Estimates, from a fitted model

ML-estimated formation enthalpy [eV/atom]
Ni10In7 is -0.22
La4Li3KO8 is -3.09
Ag3Se2 is -0.11
PbPd3S8 is -0.31
LuOF is -4.18
IN is 0.57
Ta3O2 is -1.58
Br2O is -0.01